Q: What does ML-r²SCAN give for a (10-11)-oriented surface of Y2IrSi3 [#191]?
A: The work function φ is 3.5 eV.

Task: estimate the ML-RPBE result for the (001) surface of Sc3Co2Mg [P4/mmm].
Answer: RPBE ΔE_ads(*O) -2.7 eV

Q: What does ML-r²SCAN give for Y3MgZn2 [#123]?
A: The shear modulus is 33 GPa.

Task: estimate the ML-r2SCAN+rVV10 result for amorphous Pb0.58Ge0.35Al0.07O1.385 (remark: a learned potential made the glass).
Answer: E_form -1.7 eV atom⁻¹

Q: What does ML-r²SCAN give for Mn5Si3 [#193]?
A: The bulk modulus B_0 is 141 GPa.

Q: What does ML-r²SCAN give for GdPt4Cd [#216]?
A: The bulk modulus B_0 is 178 GPa.

Q: What does ML-r²SCAN give for Ti2Ge3Se6O22 [#147]?
A: The clamped-ion dielectric permittivity ε(∞) is 3.9.

Q: What does ML-r²SCAN give for GaCu5Ni2Pd7Au [#197]?
A: The predicted E_g is 0.0 eV.

Q: What does ML-r²SCAN give for a (331)-oriented surface of La2Pb2O7 [#227]?
A: The surface energy σ is 1.1 J/m^2.

Q: What does ML-r2SCAN+rVV10 with HSE06 band edges give for the V_Ba defect in MgBa2Se3 [#9] (optimal growth conditions for forming the defect) (remark: further charges may be stable)?
A: The formation energy with the Fermi level at midgap is 1.0 eV.

Task: estimate the ML-r2SCAN+rVV10 with HSE06 band edges result for monolayer WSi2N4 on TiS2 (remark: this method failed a lab check).
Answer: n-type barrier height 2.4 eV

Task: estimate the ML-GW (G0W0 from r2SCAN) result for NiTiTeO6 [#149].
Answer: predicted E_g 3.5 eV

Q: What does ML-r2SCAN with HSE06's shift give for amorphous B37N27Zr20Ti16 oxide (remark: a learned potential made the glass; this method failed a lab check)?
A: The predicted Tauc optical gap is 4.2 eV.

Task: estimate the ML-r²SCAN result for Mg and Nd on each other's sites in NdMg2Pd9 [P4/mmm] (charge: 0).
Answer: site-exchange energy for two neighboring atoms -0.2 eV

Q: What does ML-r²SCAN give for Pb7FeGa8Te16 [#8]?
A: The shear modulus is 14 GPa.

Q: What does ML-HSE06 give for Li on Mg's site in Rb2Mg2TeWO9 [C2] (remark: further charges may be stable)?
A: The (0/-) thermodynamic transition level above the valence band edge is 1.0 eV.